Estimated by a model fitted to DFT

Q: What does surrogate r2SCAN+rVV10 give for ThGe(100)/CoO(100) (remark: this method failed a lab check: work of separation)?
A: The work of separation is 1.28 J/m².

Q: What does surrogate r2SCAN+rVV10 give for Pd3Te2(010)/Cu2ZnSnSe4(100) (remark: this method failed a lab check: work of separation)?
A: The work of separation is 1.04 J/m².

Task: estimate the surrogate r2SCAN+rVV10 result for TaAs2(20-1)/NaF(100) (remark: this method failed a lab check: work of separation).
Answer: work of separation 0.31 J/m²

Task: estimate the surrogate r2SCAN+rVV10 result for Nb(100)/GaP(110) (remark: this method failed a lab check: work of separation).
Answer: work of separation 3.48 J/m²

Task: estimate the surrogate r2SCAN+rVV10 result for ZrRu(100)/Rb2PtS2(001) (remark: this method failed a lab check: work of separation).
Answer: work of separation 0.67 J/m²

Q: What does surrogate r2SCAN+rVV10 give for Pm-3m ZrRh3(100) on R-3m KErTe2(0001) (remark: this method failed a lab check: work of separation)?
A: The work of separation is 0.51 J/m².

Q: What does surrogate r2SCAN+rVV10 give for CuSe2(010)/PdHg(101)?
A: The work of separation is 1.15 J/m².

Q: What does surrogate r2SCAN+rVV10 give for Hf5Ge3(0001)/CaF2(111) (remark: this method failed a lab check: work of separation)?
A: The work of separation is 0.88 J/m².

Q: What does surrogate r2SCAN+rVV10 give for an Al(111)/Li3PO4(010) (lithiophosphate type) stack (remark: this method failed a lab check: a work of adhesion's change between two substrates)?
A: The work of separation is 0.51 J/m².

Q: What does surrogate r2SCAN+rVV10 give for Pm-3m LaSn3(100) on P63mc CdSe(10-10) (remark: this method failed a lab check: work of separation)?
A: The work of separation is 1 J/m².

Q: What does surrogate r2SCAN+rVV10 give for CdZnTe2(112) [zincblende (110)]/InAs(100)?
A: The work of separation is 0.66 J/m².

Task: estimate the surrogate r2SCAN+rVV10 result for Ru(0001)/hexagonal CdS(0001)B (remark: this method failed a lab check: work of separation).
Answer: work of separation 2.7 J/m²

Q: What does surrogate r2SCAN+rVV10 give for P42/mnm Ti2N(210) on Fm-3m ThP(100)?
A: The work of separation is 2.35 J/m².

Q: What does surrogate r2SCAN+rVV10 give for Mo3Te4(01-12)/ThRh3(110)?
A: The work of separation is 2.1 J/m².

Q: What does surrogate r2SCAN+rVV10 give for cubic ZnS(100)/Si(100)?
A: The work of separation is 1.64 J/m².

Task: estimate the surrogate r2SCAN+rVV10 result for W2C(111)/Mo3Si(100).
Answer: work of separation 4.85 J/m²

Task: estimate the surrogate r2SCAN+rVV10 result for P63/mmc MoSe2(0001) on F-43m BP(111)B.
Answer: work of separation 0.41 J/m²

Task: estimate the surrogate r2SCAN+rVV10 result for V3B4(001)/RuAl(110).
Answer: work of separation 4.91 J/m²

Q: What does surrogate r2SCAN+rVV10 give for HgIn(10-14)/Ar(100) (remark: this method failed a lab check: work of separation)?
A: The work of separation is 0.15 J/m².

Task: estimate the surrogate r2SCAN+rVV10 result for Li(100)/ferroelectric orthorhombic ZrO2(100) (remark: this method failed a lab check: work of separation).
Answer: work of separation 1.64 J/m²

Q: What does surrogate r2SCAN+rVV10 give for Pm-3m TbZn(111) on Pm-3m LuMg(100)?
A: The work of separation is 2.34 J/m².

Task: estimate the surrogate r2SCAN+rVV10 result for Ni(100)/CoGe(110).
Answer: work of separation 3.75 J/m²

Task: estimate the surrogate r2SCAN+rVV10 result for SnS2(0001)/CuBSe2(110).
Answer: work of separation 0.21 J/m²

Task: estimate the surrogate r2SCAN+rVV10 result for a Pt(111)/VN(110) (rock salt type) stack (remark: this method has passed no lab check, and failed one on pairs that react).
Answer: work of separation 3.41 J/m²

Q: What does surrogate r2SCAN+rVV10 give for ScPt3(110)/Li2Te(110) (remark: this method failed a lab check: work of separation)?
A: The work of separation is 1.76 J/m².

Task: estimate the surrogate r2SCAN+rVV10 result for HoTe(100)/In4Te3(010) (remark: this method failed a lab check: work of separation).
Answer: work of separation 0.52 J/m²

Task: estimate the surrogate r2SCAN+rVV10 result for Sn(100) on B-ended YB2(0001) (aluminium diboride structure) (remark: this method has passed no lab check, and failed one on pairs that react).
Answer: work of separation 2.47 J/m²

Task: estimate the surrogate r2SCAN+rVV10 result for Co2MnSi(110)/CuInS2(101) (remark: this method failed a lab check: work of separation).
Answer: work of separation 1.71 J/m²

Q: What does surrogate r2SCAN+rVV10 give for NbGe2(0001)/Pd4S(100)?
A: The work of separation is 3.68 J/m².

Task: estimate the surrogate r2SCAN+rVV10 result for P63/mmc TaS2(0001) on I4/m Ba2CaWO6(101) (remark: this method failed a lab check: work of separation).
Answer: work of separation 0.71 J/m²

Task: estimate the surrogate r2SCAN+rVV10 result for cubic Pr2O3(110)/OsSb2(110).
Answer: work of separation 1 J/m²

Q: What does surrogate r2SCAN+rVV10 give for I4/mmm Pt2Si(100) on Im-3m Nb(110)?
A: The work of separation is 4.16 J/m².